Formula, Functional, Estimated E_g(second layer) [eV]
In0.25Ga0.75As0.9375P0.0625/InAlP (25% In) heterojunction on GaAs(001), ML-HSE06+SOC, 2.05
InAs/In0.375Al0.625As0.875Sb0.125 heterojunction on MgS0.125Se0.875(001), ML-HSE06+SOC, 1.42
In0.4375Ga0.5625As/In0.625Al0.125Ga0.25As on InP(001), ML-HSE06+SOC, 0.73
ZnCdSe (50% Zn)/In0.25Al0.5625Ga0.1875As heterojunction on InP(001), ML-HSE06+SOC, 1.53
In0.5625Al0.4375As/In0.875Al0.125As0.0625P0.9375 on InP(001), ML-HSE06+SOC, 1.53
InGaAs (31.25% In)/In0.1875Ga0.8125As0.3125P0.6875 heterojunction on GaAs(001), ML-HSE06+SOC, 1.76
InAlAs (81.25% In)/InAlP (50% In) heterojunction on GaAs(001), ML-HSE06+SOC, 2.20
Zn0.75Cd0.25S0.0625Te0.9375/ZnTe on GaAs(001), ML-HSE06+SOC, 1.52
GaAsSb (50% Sb)/InGaP (93.75% In) heterojunction on InP(110), ML-HSE06+SOC, 1.35
In0.4375Al0.5625As0.625Sb0.375/InGaAs (93.75% In) heterojunction on GaSb(001), ML-HSE06+SOC, 0.238
GaAs/Hg0.125Zn0.125Mg0.75S heterojunction on Si(001), ML-HSE06+SOC, 3.05
InP/MgSTe (12.5% Te) heterojunction on In0.125Al0.875As(001), ML-HSE06+SOC, 3.39
AlGaSb (12.5% Al)/In0.4375Al0.5625As0.625P0.375 heterojunction on AlAs0.125Sb0.875(001), ML-HSE06+SOC, 1.18
In0.3125Ga0.6875As0.75P0.25/GaPSb (12.5% Sb) heterojunction on AlAs0.1875P0.8125(001), ML-HSE06+SOC, 1.78
SiGe (56.25% Ge)/Si0.1875Ge0.6875Sn0.125 heterojunction on Si0.8125Ge0.1875(001), ML-HSE06+SOC, 0.383
In0.625Al0.3125Ga0.0625As/Al0.9375Ga0.0625As0.875Sb0.125 heterojunction on GaAs(001), ML-HSE06+SOC, 1.62
InGaSb (31.25% In)/GaAsSb (93.75% Sb) heterojunction on GaAs(001), ML-HSE06+SOC, 0.539
InAs/Al0.625Ga0.375As0.75Sb0.25 heterojunction on InP(001), ML-HSE06+SOC, 1.48
GaAs/Si on Ge0.9Sn0.1(001), ML-HSE06+SOC, 0.354
InP/AlSb heterojunction on InP(001), ML-HSE06+SOC, 1.06
AlAs/InGaP (87.5% In) heterojunction on GaAs(001), ML-HSE06+SOC, 1.50
AlAsSb (56.25% Sb)/GaAsSb (87.5% Sb) heterojunction on InAs(110), ML-HSE06+SOC, 0.471
ZnCdSe (43.75% Zn)/Al0.5625Ga0.4375As0.6875P0.3125 heterojunction on InP(001), ML-HSE06+SOC, 1.48
In0.5Ga0.5As0.9375Sb0.0625/AlGaAs (93.75% Al) heterojunction on GaAs0.1875P0.8125(001), ML-HSE06+SOC, 1.66
GaSb/In0.0625Al0.25Ga0.6875As0.1875Sb0.8125 on ZnTe(001), ML-HSE06+SOC, 0.79
GaAs/In0.3125Al0.1875Ga0.5As0.4375P0.5625 heterojunction on GaSb(001), ML-HSE06+SOC, 0.66
InAlAs (87.5% In)/In0.5625Al0.4375As0.6875P0.3125 heterojunction on GaAs0.375P0.625(001), ML-HSE06+SOC, 1.44
AlAs/Al0.1875Ga0.8125As0.75Sb0.25 on InAs(110), ML-HSE06+SOC, 0.350
ZnCdSe (37.5% Zn)/Cd0.3125Mg0.6875S0.625Se0.375 heterojunction on Zn0.625Cd0.375Se(001), ML-HSE06+SOC, 3.13
AlPSb (50% Sb)/In0.5625Al0.4375As0.75Sb0.25 heterojunction on Al0.375Ga0.625As(001), ML-HSE06+SOC, 0.93
ZnTe/CdS heterojunction on GaAs(001), ML-HSE06+SOC, 2.04
Al0.375Ga0.625As0.5625Sb0.4375/GaAsSb (31.25% Sb) heterojunction on GaSb(001), ML-HSE06+SOC, 0.259